Estimated by a model fitted to DFT

| Compound | Method | Remark | Ideal work of separation (W_sep) [J/m2] |
|---|---|---|---|
| Fm-3m Pd(110) on P-4m2 AlInAs2(100) [zincblende (110)] | ML-estimated r²SCAN+rVV10 | this method failed a lab check: work of separation | 3.09 |
| body-centered cubic Li(111)/face-centered cubic Rh(100) junction | ML-estimated r²SCAN+rVV10 | - | 3.41 |
| Cmcm La3TaO7(110) on P63mc ZnO(0001)A | ML-estimated r²SCAN+rVV10 | - | 2.26 |
| cubic CeO2(110)/orthorhombic perovskite BaTiO3(010) junction | ML-estimated r²SCAN+rVV10 | - | 1.39 |